Output of a DFT surrogate for known or invented materials.

compound, symmetry, system, functional, surface energy [J/m²]
Pb6Y2HfSi2Se13, P-1, (1-30) surface, ML-r²SCAN+rVV10, 0.42